Q: What does ML-r2SCAN+rVV10 give for PaIr3(111) [Pm-3m] grown on SrPd5(0001) [P6/mmm], fit 2 (remark: this method failed a lab check)?
A: The work of interfacial separation is 4.15 J/m².

Task: estimate the ML-r2SCAN+rVV10 result for Ca2Ge(100) [Pnma] grown on BaMg2Sb2(0001) [P-3m1] (remark: this method failed a lab check).
Answer: work of interfacial separation 1.15 J/m²

Task: estimate the ML-r2SCAN+rVV10 result for TaC(100) [Fm-3m] grown on PbSe(100) [Fm-3m] (remark: this method failed a lab check).
Answer: work of interfacial separation 0.86 J/m²

Q: What does ML-r2SCAN+rVV10 give for BN(110) [F-43m] grown on Rb2PtS2(011) [Immm] (remark: this method failed a lab check)?
A: The work of interfacial separation is 0.37 J/m².

Task: estimate the ML-r2SCAN+rVV10 result for Cr3Si(100) [Pm-3n] grown on TiAlN2(110) [P4/mmm] [rock salt (100)], fit 4 (remark: this method failed a lab check).
Answer: work of interfacial separation 2.82 J/m²

Q: What does ML-r2SCAN+rVV10 give for MgF2(100) [P42/mnm] grown on KErS2(0001) [R-3m] (remark: this method failed a lab check)?
A: The work of interfacial separation is 0.15 J/m².

Task: estimate the ML-r2SCAN+rVV10 result for MnPt(110) [P4/mmm] grown on K2Se3(010) [Cmc21] (remark: this method failed a lab check).
Answer: work of interfacial separation 1.61 J/m²

Task: estimate the ML-r2SCAN+rVV10 result for Pt(111) [Fm-3m] grown on Hf(111) [Fm-3m] (remark: this method failed a lab check).
Answer: work of interfacial separation 6.13 J/m²